* Mo3Si/InAlP2(110): ML-r2SCAN with HSE06 band edges (remark: this method failed a lab check) Schottky barrier Φn 1.0 eV
* Bi2V2O7 (P-1): ML-r2SCAN+U and HSE06 static relative permittivity 31
* Ba11CdO24Te4 (I41/a): ML-r2SCAN+rVV10 hole effective mass mp* 6 m₀
* crystalline W3VN4/a-HfSiO4 gate stack: ML-r²SCAN (remark: a learned potential made the glass; this method failed a lab check) EWF 5.1 eV
* As3In2Na2Sb6Si (P21/c): ML-r2SCAN+rVV10 average linear thermal expansion coefficient at room temperature 15 ppm/°C
* ZnSe0.9375Te0.0625–MgS0.875Te0.125 heterointerface (substrate: GaAs(001)): ML-HSE06 + SOC (remark: this method failed a lab check) Ev(ZnSe0.9375Te0.0625) - Ev(MgS0.875Te0.125) 0.8 eV
* SrSn2Se3 (Immm): ML-r²SCAN ε∞ (r2SCAN) 15
* face-centered tetragonal In, dilute Mn dopant: ML-r²SCAN heat of solution with respect to the pure elemental solute 0.4 eV
* non-crystalline Se-As-Ga-S (16 at.% As, 13 at.% Ga and 7 at.% S, balance Se): ML-r2SCAN+rVV10 (remark: a learned potential made the glass) ρ 4.3 g/cm³
* Re3Au4 (P63/m), (21-30) surface: ML-r²SCAN vacuum work function 4.9 eV
* LaSc0.25In0.75O3–LaAl0.25Lu0.75O3 heterointerface (substrate: PbSnO3(001)): an ML model of a dielectric-dependent hybrid + SOC (remark: this method failed a lab check) Ec(LaAl0.25Lu0.75O3) - Ec(LaSc0.25In0.75O3) 1.2 eV
* Ru2SbTi (I4/mmm): ML-r²SCAN (remark: without LO-TO splitting) highest Γ-point phonon frequency 245 1/cm